Estimated by a model fitted to DFT

ML-estimated HSE predicts that a defect pair of substitutional cadmium on the hafnium site and substitutional scandium on the hafnium site in HfO2 [Pca21, orthorhombic] (remark: shallow levels aren't counted) has a (+/0) defect level above the top of the valence band of 0.59 eV.